## amorphous 62.6Al2O3·37.4TeO2
ML-r2SCAN+rVV10 results
remark: a learned potential made the glass
density: 4.0 g/cm³

## amorphous Zr70Ti7Si18N5
ML-r²SCAN results
remark: a learned potential made the glass
density: 6.0 g/cm³

## amorphous Ta38Ti31Zr31 oxide
ML-r2SCAN+rVV10 results
remark: a learned potential made the glass
density: 6.1 g/cm³

## amorphous Hf0.67Ga0.21Al0.12O1.335N0.334
ML-r2SCAN+rVV10 results
remark: a learned potential made the glass
density: 8.3 g/cm³

## amorphous Ni75Ta8Co6C11
ML-r²SCAN results
remark: a learned potential made the glass
density: 9.8 g/cm³

## amorphous 47.9GeO2·47.9SrO·4.2La2O3
ML-r2SCAN+rVV10 results
remark: a learned potential made the glass
density: 4.7 g/cm³

## amorphous Pb40Se13S47
ML-r2SCAN+rVV10 results
remark: a learned potential made the glass
density: 6.3 g/cm³

## amorphous Al69Si18Hf13 oxynitride with 50% N
ML-r2SCAN+rVV10 results
remark: a learned potential made the glass
density: 4.2 g/cm³

## amorphous 37.4B2O3·25.2Al2O3·37.4SiO2
ML-r2SCAN+rVV10 results
remark: a learned potential made the glass
density: 2.2 g/cm³

## amorphous Co53Zr47 oxide
ML-r2SCAN+rVV10 results
remark: a learned potential made the glass
density: 5.6 g/cm³

## amorphous Ga10Ge23Te12Se55
ML-r2SCAN+rVV10 results
remark: a learned potential made the glass
density: 4.6 g/cm³

## amorphous Hf93Si5Te2 oxide
ML-r2SCAN+rVV10 results
remark: a learned potential made the glass
density: 9.1 g/cm³

## amorphous Ga2Si43Sb6Te49
ML-r2SCAN+rVV10 results
remark: a learned potential made the glass
density: 4.3 g/cm³

## amorphous (SiO2)0.47(TiO2)0.42(HfO2)0.11
ML-r2SCAN+rVV10 results
remark: a learned potential made the glass
density: 3.5 g/cm³

## amorphous Co52Hf33Y15
ML-r²SCAN results
remark: a learned potential made the glass
density: 10.2 g/cm³

## amorphous 73.4HfO2·26.6Ta2O5
ML-r2SCAN+rVV10 results
remark: a learned potential made the glass
density: 8.8 g/cm³

## amorphous 37.2Ta2O5·35TiO2·8.8Nb2O5·19SiO2
ML-r2SCAN+rVV10 results
remark: a learned potential made the glass
density: 5.8 g/cm³

## amorphous N54Al32Ti14 oxide
ML-r2SCAN+rVV10 results
remark: a learned potential made the glass
density: 3.3 g/cm³

## amorphous La53Nb24Si23
ML-r²SCAN results
remark: a learned potential made the glass
density: 6.2 g/cm³

## amorphous Fe39Co34B13C14
ML-r²SCAN results
remark: a learned potential made the glass
density: 7.6 g/cm³

## amorphous Zr72Ti16La12 oxide
ML-r2SCAN+rVV10 results
remark: a learned potential made the glass
density: 5.4 g/cm³

## amorphous Fe52Hf29Si19 oxynitride with 20% N
ML-r2SCAN+rVV10 results
remark: a learned potential made the glass
density: 6.3 g/cm³

## amorphous 89GeO2·11MgO
ML-r2SCAN+rVV10 results
remark: a learned potential made the glass
density: 3.8 g/cm³

## amorphous Si78Mg22 oxynitride with 52% N
ML-r2SCAN+rVV10 results
remark: a learned potential made the glass
density: 2.8 g/cm³

## amorphous Fe86Ni4B10
ML-r²SCAN results
remark: a learned potential made the glass
density: 7.5 g/cm³

## amorphous 52MgO·31ZrO2·17TeO2
ML-r2SCAN+rVV10 results
remark: a learned potential made the glass
density: 4.6 g/cm³

## amorphous Ge9Sb13Te39Se39
ML-r2SCAN+rVV10 results
remark: a learned potential made the glass
density: 5.2 g/cm³

## amorphous Te82Zn9Mg9 oxide
ML-r2SCAN+rVV10 results
remark: a learned potential made the glass
density: 5.4 g/cm³

## amorphous Si0.88Y0.12O1.159N0.521
ML-r2SCAN+rVV10 results
remark: a learned potential made the glass
density: 2.9 g/cm³

## amorphous 58.3ZnO·13.1Al2O3·22.6PbO·6Nb2O5
ML-r2SCAN+rVV10 results
remark: a learned potential made the glass
density: 5.8 g/cm³

## amorphous Fe75Cr8B17
ML-r²SCAN results
remark: a learned potential made the glass
density: 7.3 g/cm³

## amorphous 67HfO2·24.9SiO2·8.1Y2O3
ML-r2SCAN+rVV10 results
remark: a learned potential made the glass
density: 7.2 g/cm³